Properties predicted by machine learning for real and hypothetical materials (not simulated directly).

ML-HSE06, of the electrons alone, at long wavelengths gives cubic MgSc₂O₄ [Fd3̄m, cubic] an index of refraction of 1.87.
ML-r2SCAN+rVV10 shifted to the HSE06 gap gives triclinic B₁₆H₁₅Br₃S₂ [P1̄, triclinic] a lowest photon energy with direct absorption coefficient α_dir ≥ 10 μm⁻¹ of 4.82 eV.
ML-r2SCAN+U gives orthorhombic CsV(HPO₃)₂ [Cmc2₁, orthorhombic] a phonon cut-off frequency ν_max of 2609 cm^-1.
ML-r2SCAN+rVV10 gives hexagonal strontium oxychloride (Sr₄OCl₆) [P6₃mc, hexagonal] (absolute temperature 300 K) a lattice thermal diffusivity of 0.65 mm²/s.
ML-r2SCAN predicts that orthorhombic GeNbO₄ [P2₁2₁2, orthorhombic] (absolute temperature 300 K) has a v_median of heat-carrying phonons of 3.24 km s⁻¹.
ML-r2SCAN+rVV10 predicts that a neutral I vacancy in In4IBr3 [Cmc21] has a vacancy-induced change in total magnetic moment of 0.976 μB.
ML-r2SCAN+rVV10 gives Y2Al2SiI2O7 [P-1] (at 300 K) a cutoff frequency for 90% of the phonon heat transport of 303 cm^-1.
ML-r2SCAN gives trigonal strontium yttrium niobate (Sr₂YNbO₆) [P3m1, trigonal] a specific heat capacity at constant volume cV (T = 298 K) of 0.446 J g⁻¹ K⁻¹.
ML-r2SCAN predicts that monoclinic Ca₂Al₂Si [C2/m, monoclinic] has a smallest principal value of unscreened ħω_p of 1.53 eV.
ML-r2SCAN+U and HSE06 gives orthorhombic Mg₁₄ZnCuO₁₆ [Pmmm, orthorhombic] a highest polar LO phonon frequency of 723 cm^-1.
ML-r2SCAN gives hexagonal CeNiZn [P6̄2m, hexagonal] an optical reflectivity R at 650 nm of 57.6 %.
ML-r2SCAN gives monoclinic Eu₂Os₃B₅ [C2, monoclinic] an average volume per atom of 14.0 A^3/atom.